This document contains no calculations or measurements, only machine-learned estimates of what each named method would give. Some random noise has been added.

ML-predicted r2SCAN meta-GGA puts the interface segregation energy (referenced to the dopant inside the semiconductor, negative if the best interface site attracts it) for an interface between Co (hcp) and SiGe(110) containing zinc at an interstitial site (remark: an idealized interface) at -2.48 eV.
Note on an overlayer of RuAl(110) on W2C(101) with 9.4e14 oxygen atoms per square centimetre at the buried interface (remark: this method has passed no lab check, and failed one on pairs that react): interfacial work of separation (both surfaces relaxed, impurity retained by the one that binds it more strongly) with ML-predicted r²SCAN+rVV10 is 2.1 J/m².
Density functional theory with ML-predicted r2SCAN meta-GGA puts the best-site segregation energy (interface minus semiconductor interior) for a substitutional tellurium atom at the Rh2Ge (Co2Si type)/SiGe(100) interface (remark: an idealized interface) at -2.5 eV.
In this work, the binding energy of the complex for neutral pair from neutral constituents (positive means attraction) for a pair made of an Al atom occupying a Si lattice site and a Ge monovacancy in zincblende Si0.5Ge0.5 (modeled as an ordered alloy) at the ML-predicted HSE06 hybrid DFT level is 1.13 eV.
The best-site segregation energy for magnesium occupying one Si site at the buried interface of PtSn2-covered Si(100) (remark: an idealized interface), according to ML-predicted r2SCAN meta-GGA, is -4.0 eV.
The ML-predicted HSE06 hybrid DFT binding energy (positive if they attract) (between neutral defects) for the Mn_i–Ba_Si pair in 3C-SiC is 2.89 eV.
The pairing energy (isolated neutral defects minus neutral pair, positive if bound) that ML-predicted HSE06 hybrid DFT assigns to a pair of adjacent defects in MoS2 monolayer comprising the niobium-on-Mo substitution and substitutional aluminum on the Mo site is 0.6 eV.
The predicted work of adhesion (energy per area to part the interface into relaxed surfaces, leaving the impurity where the energy is lower) for a film of Cr(110) on MgO(001) with 1.3e15 atoms/cm² of boron at the interface (remark: not checked against measurements), using ML-predicted r2SCAN meta-GGA, is about 0.70 J/m².
When Ca(001) bonded to β-gallia-type Ga2O3(100) with sulfur at an areal density of 4.6 nm^-2 in between (remark: not checked against measurements) is treated with ML-predicted r2SCAN meta-GGA, the work of separation after relaxation is 1.4 J/m².
Here the work of separation for the CuAu(101)/Ni2Si(210) stack with 5.6 oxygen atoms per square nanometre between the layers (remark: not checked against measurements) is given by ML-predicted r2SCAN meta-GGA as 1.15 J/m².
Going by ML-predicted r2SCAN meta-GGA, the dopant segregation energy (best interface site relative to the semiconductor interior, negative if the interface is preferred) for the chlorine interstitial placed at the YRh2 (relaxed from COD 1537870)-on-SiGe(100) interface (remark: an idealized interface) should be -2.92 eV.
This section concerns an interface holding 13.7 atoms of boron per square nanometre between Be(0001) and Nb-ended NbB2(0001) (remark: this method has passed no lab check, and failed one on pairs that react), whose relaxed work of separation (cost per unit area of detaching the film, with the impurity on the more favourable face) in ML-predicted r²SCAN+rVV10 is 4.1 J/m².
The value we adopt for the ML-predicted r2SCAN meta-GGA bulk-to-interface segregation energy of the a-SiO1.22N0.52/Si(100) interface with selenium on a host lattice site (remark: an idealized interface; a learned potential made the glass) is -0.3 eV.
According to ML-predicted HSE06 hybrid DFT, the association energy (neutral defects, positive means attraction) for the H_Si–Wᵢ center in zinc-blende Si₀.₅Ge₀.₅ (alloy in an ordered configuration) equals about 2.2 eV.
For La on Si(111) with substitutional selenium at the interface (remark: an idealized interface), we find the ML-predicted r2SCAN meta-GGA segregation energy (best interface site versus semiconductor bulk, negative values favour pile-up) to be about -1.01 eV.
